Estimates, from a fitted model

# ML-estimated bandgap [eV]; ML-estimated formation enthalpy per atom [eV per atom]; ML-estimated mean atomic volume [Å³]; ML-estimated shear modulus [GPa]; ML-estimated Young modulus [GPa]
Cu2GeSe1.1S1.9 is 1.41, -0.35, 19.7, 29, 76
Be₂CaSb₂ is 0.69, -0.43, 22, 32, 77
Se₁₅Tl₄Zr₃ is 1.11, -0.78, 27, 14, 36
Ag₅AsP₄S₁₂ is 2.29, -0.29, 21, 11, 28
Br₉HgI₂Tm₃ is 3.34, -1.7, 34, 7.6, 20
Ba₂O₁₁Ta₂Te₂ (P2₁/m) is 3.90, -2.6, 15.9, 34, 90
TlBr₀.₉Cl₀.₁ is 2.76, -0.9, 32, 9, 23
Cd₁.₉₇Mn₀.₀₃P₃Cl is 1.86, -0.46, 22, 23, 60